# Output of a DFT surrogate for possibly hypothetical materials

Calculations on GaAs0.25P0.6875Sb0.0625/AlAs0.25Sb0.75 on GaP(001) with ML-HSE06 with spin–orbit coupling yield an estimated first layer's gap of 1.78 eV.
Calculations on In0.5625Ga0.4375As/InAs0.5P0.5 on InAs0.75P0.25(110) with ML-HSE06 with spin–orbit coupling yield an estimated first layer's gap of 0.325 eV.
Calculations on Zn0.75Mg0.25O/Zn0.875Mg0.125O, strained to GaN (0001) with ML-HSE06 with spin–orbit coupling yield an estimated first layer's gap of 3.02 eV.
Calculations on In0.375Al0.1875Ga0.4375Sb/GaSb, strained to ZnTe (001) with ML-HSE06 with spin–orbit coupling yield an estimated first layer's gap of 0.63 eV.
With ML-HSE06 with spin–orbit coupling, we obtain for Al0.75Ga0.25N/Mg0.0625Cd0.25Zn0.6875O on GaN(0001) an estimated first layer's gap of 4.36 eV.
Calculations on In0.6875Ga0.3125As0.8125P0.1875/AlSb0.3125As0.6875, strained to InP (001) with ML-HSE06 with spin–orbit coupling yield an estimated first layer's gap of 0.66 eV.
Calculations on Si0.75Ge0.25/In0.1875Ga0.8125As0.6875Sb0.3125 on In0.25Ga0.75As(001) with ML-HSE06 with spin–orbit coupling yield an estimated first layer's gap of 0.56 eV.
With ML-HSE06 with spin–orbit coupling, we obtain for Hg0.4375Mg0.5625Te/Zn0.1875Cd0.8125Te on CdTe(110) an estimated first layer's gap of 1.30 eV.
With ML-HSE06 with spin–orbit coupling, we obtain for Ga0.6875In0.3125P/MgSe0.1875S0.8125, strained to GaAs0.8125P0.1875 (001) an estimated first layer's gap of 2.07 eV.
With ML-HSE06 with spin–orbit coupling, we obtain for Ga0.3125Al0.6875Sb/GaSb0.375As0.625, strained to InAs0.75Sb0.25 (001) an estimated first layer's gap of 1.30 eV.
With ML-HSE06 with spin–orbit coupling, we obtain for Ga0.1875In0.8125As/Al0.1875Ga0.8125As0.125Sb0.875, strained to In0.625Al0.375As (001) an estimated first layer's gap of 0.405 eV.
Calculations on Ga0.375In0.625P/InP, strained to GaAs (001) with ML-HSE06 with spin–orbit coupling yield an estimated first layer's gap of 1.74 eV.
Calculations on In0.625Al0.375As0.25P0.75/InP, strained to GaP (001) with ML-HSE06 with spin–orbit coupling yield an estimated first layer's gap of 1.55 eV.
With ML-HSE06 with spin–orbit coupling, we obtain for GaSb0.5As0.5/In0.375Al0.25Ga0.375As, strained to In0.41Al0.59As (001) an estimated first layer's gap of 0.78 eV.
With ML-HSE06 with spin–orbit coupling, we obtain for Ga0.875In0.125As/Al0.4375Ga0.5625As0.8125Sb0.1875, strained to In0.125Ga0.875As (001) an estimated first layer's gap of 1.04 eV.
With ML-HSE06 with spin–orbit coupling, we obtain for GaSb0.5625As0.4375/GaP, strained to AlSb (001) an estimated first layer's gap of 0.259 eV.
Calculations on In0.75Al0.25As/In0.375Al0.625As0.75P0.25 on In0.375Al0.625As(001) with ML-HSE06 with spin–orbit coupling yield an estimated first layer's gap of 0.89 eV.
Calculations on In0.8125Ga0.1875As0.3125P0.6875/AlAs0.625Sb0.375 on InP(001) with ML-HSE06 with spin–orbit coupling yield an estimated first layer's gap of 1.09 eV.
Calculations on Ga0.3125Al0.6875P/GaP0.375As0.625, strained to GaP (001) with ML-HSE06 with spin–orbit coupling yield an estimated first layer's gap of 2.20 eV.
With ML-HSE06 with spin–orbit coupling, we obtain for Zn0.5Hg0.5Te/InSb, strained to InSb (110) an estimated first layer's gap of 0.319 eV.
Calculations on AlAs0.75Sb0.25/Al0.9375Ga0.0625As0.5Sb0.5 on In0.75Al0.25As(001) with ML-HSE06 with spin–orbit coupling yield an estimated first layer's gap of 1.37 eV.
With ML-HSE06 with spin–orbit coupling, we obtain for In0.3125Al0.6875As0.0625P0.9375/In0.4375Al0.0625Ga0.5As0.875Sb0.125 on GaAs(001) an estimated first layer's gap of 2.08 eV.
Calculations on MgSe0.1875S0.8125/Ga0.0625Al0.9375As, strained to GaAs (001) with ML-HSE06 with spin–orbit coupling yield an estimated first layer's gap of 4.10 eV.
Calculations on Hg0.625Mg0.375Te/CdS0.1875Te0.8125 on GaSb(001) with ML-HSE06 with spin–orbit coupling yield an estimated first layer's gap of 0.71 eV.
Calculations on Al0.5625Ga0.4375P/Al0.4375In0.5625P, strained to GaAs (001) with ML-HSE06 with spin–orbit coupling yield an estimated first layer's gap of 1.82 eV.
With ML-HSE06 with spin–orbit coupling, we obtain for GaSb/In0.25Al0.75As0.375Sb0.625 on Ge(110) an estimated first layer's gap of 0.347 eV.
Calculations on InP/Ga0.8125Al0.1875P, strained to Al0.5625Ga0.4375P (001) with ML-HSE06 with spin–orbit coupling yield an estimated first layer's gap of 1.22 eV.
With ML-HSE06 with spin–orbit coupling, we obtain for AlSb0.5625As0.4375/Ga0.1875In0.8125As, strained to Al0.0625Ga0.9375As0.625Sb0.375 (001) an estimated first layer's gap of 1.39 eV.
Calculations on CdSe/Hg0.4375Cd0.5625Se on InP(001) with ML-HSE06 with spin–orbit coupling yield an estimated first layer's gap of 1.32 eV.
Calculations on Al0.9375Ga0.0625As0.375Sb0.625/InP0.3125As0.6875, strained to InP (001) with ML-HSE06 with spin–orbit coupling yield an estimated first layer's gap of 1.39 eV.
With ML-HSE06 with spin–orbit coupling, we obtain for In0.3125Ga0.6875As0.1875Sb0.8125/AlSb0.6875As0.3125, strained to InP (001) an estimated first layer's gap of 0.373 eV.
With ML-HSE06 with spin–orbit coupling, we obtain for Al0.125Ga0.875P0.625Sb0.375/In0.8125Al0.1875As0.125P0.875 on In0.75Al0.25As(001) an estimated first layer's gap of 0.70 eV.